# Approximate values from a learned model for known or invented materials

* rhombohedral ZnIn₂SnO₆ (#146), migration of the zinc vacancy, ion charge: 2, path: the easiest: ML-HSE06 on a learned potential's paths barrier height for migration 3.03 eV
* triclinic ZnTeO₄ (#2), migration of the zinc vacancy, ion charge: 2, path: the easiest: ML-r²SCAN on a learned potential's paths barrier height for migration 1.18 eV
* Sc5MoP4 (I4/m), P migration by the interstitial mechanism, path: the easiest: ML-r²SCAN on a learned potential's paths barrier height for migration 1.19 eV
* triclinic CaW₂O₅ (#1), migration of the calcium vacancy, ion charge: 2, path: the easiest: ML-r²SCAN on a learned potential's paths barrier height for migration 2.22 eV
* tetragonal RaZnSe₂ (#115), migration of the zinc vacancy, ion charge: 2, path: the easiest: ML-HSE06 on a learned potential's paths barrier height for migration 1.09 eV
* triclinic SrVO₄ (#2), migration of the strontium vacancy, ion charge: 2, path: the easiest: ML-HSE06 on a learned potential's paths barrier height for migration 1.29 eV
* triclinic Mg₃Al₆SnGe₂O₁₈ (#1), Oᵢ migration, ion charge: -2, path: the easiest: ML-HSE06 on a learned potential's paths barrier height for migration 1.08 eV
* tetragonal ordered Ga₀.₅Al₀.₅Sb (#115), Alᵢ migration, ion charge: 3, path: the easiest: ML-HSE06 on a learned potential's paths barrier height for migration 0.70 eV
* Zn4Te3S (P-43m), Zn migration by the vacancy mechanism, charge: 2, path: the easiest: ML-HSE06 on a learned potential's paths barrier height for migration 1.05 eV
* orthorhombic LaNb₂O₄ (#57), migration of the lanthanum vacancy, ion charge: 2, path: the easiest: ML-HSE06 on a learned potential's paths barrier height for migration 1.86 eV
* orthorhombic BiCr₂SbO₈ (#65), migration of the oxygen vacancy, ion charge: -2, path: the easiest: ML-r²SCAN+U on a learned potential's paths barrier height for migration 1.20 eV
* orthorhombic K₂Ti₃ (#71), Tiᵢ migration, path: the easiest: ML-r²SCAN+rVV10 on a learned potential's paths barrier height for migration 0.53 eV
* Rh3Ge2Sb (P6/mmm), Sb migration by the vacancy mechanism, path: the easiest: ML-r²SCAN on a learned potential's paths barrier height for migration 1.74 eV
* monoclinic Mg₃FeO₄ (#12), migration of the oxygen vacancy, ion charge: -2, path: the easiest: ML-HSE06 on a learned potential's paths barrier height for migration 1.86 eV
* monoclinic MgTeO₄ (#13), migration of the oxygen vacancy, ion charge: -2, path: the easiest: ML-r²SCAN on a learned potential's paths barrier height for migration 1.16 eV
* NbB2 (R-3m), B migration by the interstitial mechanism, path: the easiest: ML-r²SCAN on a learned potential's paths barrier height for migration 0.83 eV
* orthorhombic PbS₂ (#60), migration of the sulfur vacancy, path: the easiest: ML-r²SCAN on a learned potential's paths barrier height for migration 0.58 eV
* rhombohedral Al₂(IrN₂)₃ (#167), migration of the aluminum vacancy, ion charge: 3, path: the easiest: ML-HSE06 on a learned potential's paths barrier height for migration 2.27 eV
* cubic Si (#225), migration of the silicon vacancy, path: the easiest: ML-r²SCAN on a learned potential's paths barrier height for migration 0.32 eV
* orthorhombic Ti₃CoC (#63), migration of the carbon vacancy, path: the easiest: ML-r²SCAN on a learned potential's paths barrier height for migration 2.70 eV
* ZnGa (C2/m), Zn migration by the vacancy mechanism, path: the easiest: ML-r²SCAN on a learned potential's paths barrier height for migration 0.41 eV
* orthorhombic InLaO₃ (#62), migration of the oxygen vacancy, ion charge: -2, path: the easiest: ML-HSE06 on a learned potential's paths barrier height for migration 0.47 eV
* Mg2Ir3Ga (R-3m), Ir migration by the vacancy mechanism, path: the easiest: ML-r²SCAN on a learned potential's paths barrier height for migration 1.88 eV
* orthorhombic CuZrCrSe₄ (#74), Cuᵢ migration, path: the easiest: ML-r²SCAN on a learned potential's paths barrier height for migration 0.24 eV
* Ba2VO4 (I4/mmm), Ba migration by the vacancy mechanism, charge: 2, path: the easiest: ML-r²SCAN+U on a learned potential's paths barrier height for migration 1.96 eV
* monoclinic Ge₃Se₅S₉ (#9), migration of the germanium vacancy, ion charge: 2, path: the easiest: ML-HSE06 on a learned potential's paths barrier height for migration 1.01 eV
* tetragonal Nd₂CdS₄ (#130), migration of the cadmium vacancy, ion charge: 2, path: the easiest: ML-HSE06 on a learned potential's paths barrier height for migration 0.88 eV
* Co (P63/mmc), Co migration by the interstitial mechanism, path: the easiest: ML-r²SCAN on a learned potential's paths barrier height for migration 0.25 eV
* Sr2ZnCd3S6 (C2), S migration by the interstitial mechanism, path: the easiest: ML-r²SCAN on a learned potential's paths barrier height for migration 0.65 eV
* tetragonal ordered In₁.₅Ga₀.₅S₃ (#141), migration of the sulfur vacancy, ion charge: -2, path: the easiest: ML-r²SCAN+rVV10 on a learned potential's paths barrier height for migration 1.11 eV
* Mn8N5 (R-3m), Mn migration by the vacancy mechanism, path: the easiest: ML-r²SCAN on a learned potential's paths barrier height for migration 1.21 eV
* PbMgSe2 (R-3m), Pb migration by the vacancy mechanism, charge: 1, path: the easiest: ML-HSE06 on a learned potential's paths barrier height for migration 1.20 eV